Estimates, from a fitted model

The room-temperature ML-estimated band gap energy of In2MnNa3S2N3 comes to 1.63 electronvolts.
The room-temperature ML-estimated melting point of potassium rubidium chloride (K0.32Rb0.68Cl) (Fm-3m) comes to 998 K.